At the ML-r2SCAN level, BiAlTi$_3$Zr$_3$As [#12] shows a second-order elastic constant C$_{13}$ of 75 GPa.
According to ML-r2SCAN, AlGa$_5$Pd$_2$ [#55] has a second-order elastic constant C$_{13}$ of 78 GPa.
According to ML-r2SCAN+rVV10, Fr2KAlBr6 [Fm-3m] has a splitting of the top two valence bands of 0.00 eV.
According to ML-r2SCAN, Co$_{15}$Ga$_3$V$_2$Hf$_2$ [#164] has a magnetic energy difference ΔE = E$_{other}$ − E$_{FM}$ (lowest-energy other order) of 7 meV per magnetic atom.
According to ML-r2SCAN, CuPd$_5$Mn$_2$ [#65] has a magnetic energy difference ΔE = E$_{other}$ − E$_{FM}$ (lowest-energy other order) of 24 meV per magnetic atom.
According to ML-r2SCAN+rVV10, Hf$_2$PdTe$_4$ [#164] has a 633 nm reflectance of 42 %.
At the ML-r2SCAN level, ScMgRu4 [F-43m] shows a 550 nm reflectance of 71 %.
At the ML-r2SCAN level, Si$_4$C$_3$ [#199] shows a vibrational free energy at 298 K of 85 meV atom⁻¹.
According to ML-r2SCAN, Ga$_8$PtTi$_2$ [#123] has a second-order elastic constant C$_{33}$ of 177 GPa.
At the ML-r2SCAN+rVV10 level, a TmIn$_3$ (110) [Pm$\bar{3}$m]/AgAlS$_2$ (101) [I$\bar{4}$2d] junction shows an interface dipole potential of -1.1 eV.
According to ML-r2SCAN, NbTiMg$_7$O$_6$N$_3$ [#156] has a 633 nm reflectance of 15 %.
According to ML-r2SCAN+rVV10, C$_6$H$_8$SrClO$_3$P [#15] has a Debye-averaged speed of sound of 2.4 km/s.
At the ML-HSE06 + spin-orbit coupling level, the junction between Si$_{1-x}$Ge$_x$ (x = 0.59375) and ZnS$_{1-x}$Se$_x$ (x = 0.375), strained to Ge (110) shows a predicted band gap of Si$_{0.40625}$Ge$_{0.59375}$ of 0.9 eV.
At the ML-r2SCAN level, CoNi$_5$B$_3$P$_2$Ir$_4$ [#1] shows an absolute spin polarisation at the Fermi level of 1 %.
At the ML-r2SCAN level, MoBi$_2$BaO$_8$ [#65] shows a second-order elastic constant C$_{12}$ of 22 GPa.
At the ML-r2SCAN+rVV10 level, C$_{10}$H$_{12}$AtNTe$_2$ [#4] shows a predicted direct gap E$_g$^dir of 1.8 eV.